1. Cs2K2Cd3Si2PtO11 (P-4, tetragonal): ML-r²SCAN effective mass of a hole (m*_h) 9.1 m_e
2. glassy Ta0.37Al0.29Y0.23Hf0.11O1.93: ML-r²SCAN (remark: a learned potential made the glass) dielectric constant κ (static) 16.1
3. Pd5Au4Sn (P-3m1, trigonal): ML-PBEsol bulk elastic modulus 176 GPa
4. K(H2SO4)(HSO4) (P21/c): ML-r²SCAN effective mass of a hole (m*_h) 21.1 m_e
5. 1L-ZrS3 on a W(111) electrode: ML-r2SCAN+rVV10 work of separation without relaxation 5.23 J/m2
6. In0.75Ga0.25Sb/In0.1875Al0.625Ga0.1875Sb heterojunction, (001) orientation, at the in-plane lattice constant of InAs: ML-HSE06+SOC (remark: this method failed a lab check) barrier height for holes going from In0.75Ga0.25Sb to In0.1875Al0.625Ga0.1875Sb 0.43 eV
7. Pb3SnTe4(110) surface (P4/mmm, tetragonal): ML-RPBE RPBE-calculated adsorption energy E_ads for CO -0.02 eV
8. AgGe3Te4 (Pm, monoclinic): ML-r²SCAN Drude plasma energy ħΩ_p 3.33 eV
9. β-AlGaO3/β-Al0.5In0.25Ga1.25O3 heterojunction, (001) orientation, at the in-plane lattice constant of β-Al0.75Ga1.25O3: an ML model of a dielectric-dependent hybrid+SOC (remark: this method failed a lab check) barrier height for electrons going from β-AlGaO3 to β-Al0.5In0.25Ga1.25O3 -0.80 eV
10. Cs4RbSiBiAs2(111) surface (P21/m, monoclinic), from the bulk band edges: ML-HSE06 ionization energy 2.01 eV
11. Y2Pd3Ge (P63/mmc, hexagonal): ML-r²SCAN Drude plasma energy ħΩ_p 2.90 eV
12. Mg2Al2Te5 (P-3m1, trigonal): ML-HSE06+D3 predicted E_gap 1.43 eV